{"compound": "amorphous Hf64Al30Zr6 oxide", "method": "ML-r2SCAN with HSE06's shift", "remark": "a learned potential made the glass; this method failed a lab check", "estimated Tauc gap energy ET [eV]": 5.53}
{"compound": "ordered Ti0.5Zr0.5O2", "space_group": "P-1", "system": "vacant zirconium site (Va_Zr), growth conditions most conducive to defect formation", "method": "ML-r2SCAN with HSE06 band edges", "remark": "further charges may be stable", "formation energy with the Fermi level at midgap [eV]": 3.88}
{"compound": "Au3AgBa2As4", "space_group": "P-4m2", "method": "ML-DFT-r2SCAN", "E_f [eV/atom]": -0.61}
{"compound": "C9H13Ta5O6", "space_group": "P-1", "method": "ML-DFT-HSE06", "estimated band gap Eg [eV]": 2.58}
{"compound": "La3ZrN", "space_group": "Pm-3m", "method": "ML-r2SCAN, quasi-harmonic to first order", "r²SCAN orientation-averaged coefficient of linear thermal expansion at room temperature [ppm/°C]": 7.8}
{"compound": "arsenic trisulfide", "space_group": "P2_1/c", "system": "germanium substitutional on arsenic (Ge_As), growth conditions most conducive to defect formation", "method": "ML-r2SCAN+rVV10 with HSE06 band edges", "remark": "further charges may be stable", "formation energy with the Fermi level at midgap [eV]": 0.91}
{"compound": "CsSb(PO4)2", "space_group": "P-3", "system": "Si on Sb's site", "method": "ML-r2SCAN with HSE06 band edges", "remark": "further charges may be stable", "transition level ε(0/−) measured from the VBM [eV]": 2.11}
{"compound": "SrSO4", "space_group": "Pnma", "method": "ML-r2SCAN+rVV10", "modulus of rigidity [GPa]": 31.0}
{"compound": "BiBa3BO3", "space_group": "P6_3/mmc", "method": "ML-DFT-r2SCAN", "average linear thermal expansion coefficient at room temperature [ppm/°C]": 14.7}
{"compound": "V3Pb in contact with amorphous Al2O3", "method": "ML-DFT-r2SCAN", "remark": "a learned potential made the glass; this method failed a lab check", "effective metal work function [eV]": 4.18}
{"compound": "CeMoO4", "space_group": "I41/a", "system": "neutral O vacancy, O-rich", "method": "ML-DFT-HSE06", "E_f [eV]": 5.04}
{"compound": "SnGd2O4", "space_group": "P2_1/c", "method": "ML-r2SCAN+rVV10", "estimated band gap Eg [eV]": 1.87}
{"compound": "(TeO2)0.889(Sc2O3)0.111 glass", "method": "ML-DFT-r2SCAN", "remark": "a learned potential made the glass", "estimated band gap including tail states [eV]": 2.48}
{"compound": "Cr26Ti11Te63 glass (at.%)", "method": "ML-r2SCAN+rVV10", "remark": "a learned potential made the glass", "elastic modulus [GPa]": 32.8}
{"compound": "Na7Li8Ca14As14P3", "space_group": "C2/c", "system": "temperature: 300", "method": "ML-DFT-r2SCAN", "r2SCAN-BTE orientationally averaged lattice thermal conductivity at room temperature in the isotopically pure limit [W m-1 K-1]": 1.59}
{"compound": "SiO2/HfO2 (amorphous, oxide dipole layer with Ba/Tl = 50/50)", "method": "ML-DFT-r2SCAN", "remark": "a learned potential made the glass; this method failed a lab check; the HfO2 is largely crystalline", "ΔVth [V]": -1.284}
{"compound": "1L-GaTe on a TiS2 electrode", "method": "ML-r2SCAN+rVV10", "ideal work of separation (unrelaxed) [J/m^2]": 0.24}
{"compound": "Ti2SnO6", "space_group": "Pbcn", "method": "ML-r2SCANh", "remark": "without LO-TO splitting", "highest Γ-point phonon frequency [cm^-1]": 838}
{"compound": "calcium gallate", "space_group": "P2_1/c", "system": "carbon substitutional on gallium (C_Ga)", "method": "ML-r2SCAN with HSE06 band edges", "remark": "further charges may be stable", "transition level ε(+/0) measured from the VBM [eV]": 4.58}
{"compound": "1L-PtSe2 on an As(0001) electrode", "method": "ML-r2SCAN+rVV10", "ideal work of separation (unrelaxed) [J/m^2]": 0.29}
{"compound": "Ga9Si46Se9S36 glass (at.%)", "method": "an ML model of a learned potential", "mass density [g/cm^3]": 2.73}
{"compound": "Si0.41Al0.37Ta0.13La0.09O1.548N0.191 glass", "method": "ML-DFT-r2SCAN", "remark": "a learned potential made the glass", "estimated band gap including tail states [eV]": 3.37}
{"compound": "monolayer WSi2N4 on ZrN(100)", "method": "ML-r2SCAN+rVV10 with HSE06 band edges", "remark": "this method failed a lab check", "Schottky barrier height for electrons [eV]": -0.05}
{"compound": "ordered Cd0.8Mg0.2Te", "space_group": "R3m", "system": "vacant magnesium site (Va_Mg), growth conditions most conducive to defect formation", "method": "ML-r2SCAN with HSE06 band edges", "remark": "further charges may be stable", "formation energy with the Fermi level at midgap [eV]": 1.17}
{"compound": "ZnSb5O8", "space_group": "P-42_1m", "method": "ML-DFT-r2SCAN", "hole mass [m_0]": 5.0}
{"compound": "Cs4V3CdSn4Br24", "space_group": "P-3", "method": "ML-r2SCAN+U", "estimated band gap Eg [eV]": 0.06}
{"compound": "AlCu2BS4", "space_group": "I-4", "system": "cobalt substitutional on copper (Co_Cu), growth conditions most conducive to defect formation", "method": "ML-r2SCAN with HSE06 band edges", "remark": "further charges may be stable", "formation energy with the Fermi level at midgap [eV]": 0.73}
{"compound": "BaWO4", "space_group": "I41/a", "method": "ML-DFT-HSE06", "electronic contribution to the dielectric constant": 3.12}
{"compound": "TiAl(101) on a B-type pentoxide-type Nb2O5(111) substrate", "method": "ML-r2SCAN+rVV10", "remark": "this method failed a lab check", "ideal work of separation [J/m^2]": 2.19}
{"compound": "cubic LaPb3(110) on top of rhombohedral BiFeO3(11-20)", "method": "ML-r2SCAN+rVV10", "remark": "this method failed a lab check", "ideal work of separation [J/m^2]": 1.95}
{"compound": "Si2SeS3", "space_group": "Cm", "system": "U on Si's site", "method": "ML-r2SCAN+rVV10 with HSE06 band edges", "remark": "further charges may be stable", "transition level ε(+/0) measured from the VBM [eV]": 0.52}
{"compound": "Ta2RbSbO8", "space_group": "P2/c", "method": "ML-r2SCAN+rVV10", "electron band mass [m_0]": 1.68}